* ZrV2Al5 (I4/mmm): ML-r2SCAN predicted band-gap energy 0.0 eV
* Nb₆WRh (I4/mmm, #139): ML-r2SCAN predicted band-gap energy 0.0 eV
* Sr4ZnHgI6Br6 (C2): ML-r2SCAN predicted band-gap energy 2.5 eV
* Ce₂CoYS₅ (P4mm, #99): ML-r2SCAN+rVV10 predicted band-gap energy 0.0 eV
* Ta₆Zn₂FeBe₃ (P3̄m1, #164): ML-r2SCAN predicted band-gap energy 0.0 eV
* SrMgMnSe₃ (Cmcm, #63): ML-r2SCAN predicted band-gap energy 2.1 eV
* MoO(SeO₄) (P2₁/m, #11): ML-r2SCAN+U predicted band-gap energy 2.5 eV
* Ca8CuRh4Au3 (C2/c): ML-r2SCAN predicted band-gap energy 0.0 eV